orthorhombic Ge₂₄Se₅ (Imm2), neutral vacant Se site, Se-rich / ML-r²SCAN / defect formation energy 2.13 eV
LaPtAu (P-6m2), neutral Au vacancy, Au-rich / ML-r²SCAN / defect formation energy 1.09 eV
cubic Ga₄SnS₄ (Pa3̄), neutral vacant S site, S-rich / ML-r2SCAN+rVV10 / defect formation energy 2.89 eV
Nb3GeC2 (P63/mmc), neutral C vacancy, C-rich / ML-r²SCAN / defect formation energy 0.71 eV